Properties predicted by machine learning for known or invented materials (not calculations)

When Li3V5O8 (C2/m) is calculated with ML-r²SCAN+U shifted to the HSE06 gap, the refractive index at 589 nm is 2.44.

We ran ML-r²SCAN on Al<sub>5</sub>O<sub>10</sub>S<sub>3</sub>Sc<sub>5</sub>Te<sub>2</sub> (No. 11) and found that its elastic constant (C44) is 30.7 GPa.

When Ag<sub>2</sub>Mg<sub>2</sub>Y (No. 139) is calculated with ML-r²SCAN, the colour CIELAB (L*) is 83.6.

We ran ML-r²SCAN on Au<sub>2</sub>In<sub>4</sub>Pr (No. 62) and found that its bulk over shear modulus is 2.43.

We ran ML-r²SCAN on Ca<sub>2</sub>CrO<sub>5</sub>Zn (No. 36) and found that its electron mass (along c) is 7.9 m_e.

When the Ge<sub>5</sub>O<sub>4</sub>S<sub>8</sub>Sn<sub>10</sub>Te<sub>3</sub>(1 0 1) surface (No. 12) is calculated with ML-r²SCAN, the estimated gap at face is 0.49 eV.

When ordered Zr<sub>0.5</sub>Hf<sub>0.5</sub>NiGe<sub>2</sub> (No. 99) is calculated with ML-r²SCAN, the absorption of a small sphere in water (400 to 700 nm) is 13.6 μm²/μm³.

When H<sub>4</sub>SrZn (No. 36) is calculated with ML-r²SCAN + spin-orbit coupling, the valence spin splitting is 0.13 meV.

When FeNi<sub>3</sub> (100)/α-W (100), coincidence cell 2 is calculated with ML-r²SCAN+rVV10, the contact potential is 0.44 eV.

When H<sub>i</sub> in ordered In<sub>1.5</sub>Ga<sub>0.5</sub>O<sub>3</sub> (No. 206) is calculated with ML-r²SCAN, against HSE06's band edges, the defect's deepest level, from the nearer band edge is 0.219 eV.

When Al<sub>5</sub>MnPd<sub>4</sub> (No. 123) is calculated with ML-r²SCAN, the permittivity at 633 nm (ε2) is 8.0.

When BaF<sub>8</sub>Mn<sub>2</sub>Zn (No. 2) is calculated with ML-r²SCAN shifted to the HSE06 gap, the refractive index at long wavelengths is 1.518.

When Ba<sub>3</sub>In<sub>6</sub>Mg<sub>2</sub>RhSb<sub>4</sub> (No. 166) is calculated with ML-r²SCAN, the formation energy with spin-orbit coupling is -0.62 eV/atom.

When CaAu2ZnPd2 (P-3m1) is calculated with ML-r²SCAN, the wavelength (dip in reflectance) is 498 nm.

When ClCuO<sub>2</sub>Sr<sub>2</sub> (No. 166) is calculated with ML-HSE06, the birefringence is 0.068.

When Mg<sub>9</sub>Ni<sub>2</sub>Si<sub>7</sub>Sn<sub>3</sub> (No. 113) is calculated with ML-r²SCAN, the cohesive energy is 3.31 eV/atom.

We ran ML-r²SCAN+rVV10 and r²SCAN on In4Te3S (P63mc) and found that its largest longitudinal d is 0.9 pC/N.

When AcF<sub>8</sub>Sb (No. 11) is calculated with ML-r²SCAN shifted to the HSE06 gap, the Abbe number is 83.

When In<sub>Zn</sub> in zinc tin phosphide (No. 122) (at the allowed chemical potentials that minimize its formation energy) is calculated with ML-r²SCAN with HSE06 band edges (remark: further charges may be stable), the formation energy with Fermi level at valence band top (charge 0) is 1.08 eV.

We ran ML-r²SCAN on Ag<sub>13</sub>Au<sub>6</sub>GePd<sub>3</sub> (No. 38) and found that its interband ε2 (1.5 eV) is 14.1.

When CaCuP<sub>2</sub> (No. 63) is calculated with ML-r²SCAN, the mean interband ε2 from 800 to 2500 nm is 10.5.

We ran ML-r²SCAN+U on neutral V<sub>O</sub> in dichromium pentoxide (No. 12) and found that its change of the net moment by a vacancy is 1.895 μB.

When DyClF2 (R-3m) is calculated with ML-HSE06+D3, the density is 6.14 g/cm³.

When SnPtS4 (C2/m) is calculated with ML-r²SCAN+rVV10, the elastic constant (C12) is 18 GPa.